Within ML-r2SCAN+U, RaLa3Al3TiO12 (Pmmm) is found to have an electron effective mass m* of 1.77 m0. Within ML-DFT (r2SCAN), Cs3AuGe4 (Pmmn, No. 59) is found to have an electron effective mass m* of 0.52 m0. Within ML-r2SCAN+rVV10, KBaScGaS5 (C2, No. 5) is found to have an electron effective mass m* of 1.49 m0. Within ML-r2SCAN+rVV10, Cs2TlRuCl6 (P4/m, No. 83) is found to have an electron effective mass m* of 9.4 m0. Within ML-r2SCAN+rVV10, Tl4Bi6C5Cl10 (Cmmm) is found to have an electron effective mass m* of 0.34 m0. N16H14O10 (P-1) was studied in ML-r2SCAN+rVV10, where its electron effective mass m* equals 12.2 m0. ordered Cs0.8K1.2BaCeS4 (C2/c, No. 15) was studied in ML-r2SCAN+rVV10, where its electron effective mass m* equals 44 m0. Gd3BiO7 (P21, No. 4) was studied in ML-DFT (r2SCAN), where its electron effective mass m* equals 0.78 m0. Within ML-r2SCAN+rVV10, B2Te5 (Cmc21, No. 36) is found to have an electron effective mass m* of 0.46 m0. CaUO2I (P21/m, No. 11) was studied in ML-DFT (r2SCAN), where its electron effective mass m* equals 1.15 m0. Within ML-r2SCAN+rVV10, Na2CaCdBr6 (P4mm, No. 99) is found to have an electron effective mass m* of 0.43 m0. Within ML-DFT (r2SCAN), LaCoF5 (C2/c, No. 15) is found to have an electron effective mass m* of 32 m0. Within ML-DFT (r2SCAN), SrAgScF6 (P42nm) is found to have an electron effective mass m* of 0.67 m0. Zn6H6FN (Pnma) was studied in ML-r2SCAN+rVV10, where its electron effective mass m* equals 0.49 m0. TlNpO4 (P21/c) was studied in ML-DFT (r2SCAN), where its electron effective mass m* equals 6.0 m0. Within ML-r2SCAN+rVV10, C16H19TaO (P-1) is found to have an electron effective mass m* of 10.2 m0. Within ML-r2SCAN+rVV10, CaAg2Br4 (I-42d, No. 122) is found to have an electron effective mass m* of 0.34 m0. Within ML-DFT (r2SCAN), CsBa(BBr4)3 (Pna21, No. 33) is found to have an electron effective mass m* of 2.08 m0. Within ML-DFT (r2SCAN), P3Sb3O13 (Cm) is found to have an electron effective mass m* of 1.28 m0. Within ML-DFT (r2SCAN), LiGaCr2O8 (C2/m, No. 12) is found to have an electron effective mass m* of 2.8 m0. NaBi2CuO2S2 (P-4m2) was studied in ML-DFT (r2SCAN), where its electron effective mass m* equals 0.32 m0. Within ML-r2SCAN+rVV10, C6H16I2N2Pd (C2/c, No. 15) is found to have an electron effective mass m* of 2.48 m0. KNdS2 (R-3m) was studied in ML-DFT (r2SCAN), where its electron effective mass m* equals 0.57 m0. Within ML-DFT (r2SCAN), NaZn2(HPO4)(PO4) (P-1, No. 2) is found to have an electron effective mass m* of 0.51 m0. Y2In4Te9 (P-3c1, No. 165) was studied in ML-r2SCAN+rVV10, where its electron effective mass m* equals 0.38 m0. RbSbBrF3 (P-1) was studied in ML-DFT (r2SCAN), where its electron effective mass m* equals 1.27 m0. MnSb6O12 (R-3, No. 148) was studied in ML-r2SCAN+U, where its electron effective mass m* equals 3.8 m0. Within ML-r2SCAN+rVV10, HgNpO2(UO3)2 (C2/m, No. 12) is found to have an electron effective mass m* of 8.3 m0. Within ML-DFT (r2SCAN), Pr2W4O15 (P-1, No. 2) is found to have an electron effective mass m* of 7.8 m0. HfSn3P2O13 (R-3) was studied in ML-HSE06 with spin-orbit coupling where it matters, over all directions, where its electron effective mass m* equals 0.47 m0. Within ML-DFT (r2SCAN), LiAgAl2Te4 (Pc) is found to have an electron effective mass m* of 0.37 m0. Within ML-DFT (r2SCAN), CdGa3ON3 (P1, No. 1) is found to have an electron effective mass m* of 0.170 m0.